Machine-learning estimates, not calculations

| formula | method | remark | work of separation [J/m²] |
|---|---|---|---|
| Im-3m Mo (100)/F-43m NdPdBi (110) junction | ML-r2SCAN+rVV10 | this method failed a lab check: work of separation | 2.9 |